# Surrogate-model predictions for possibly hypothetical materials (not simulated directly)

At the ML-r2SCAN+rVV10 shifted to the HSE06 gap level, Ge6H7N5O4S in P-1 shows a birefringence Δn at 589 nm of 0.105.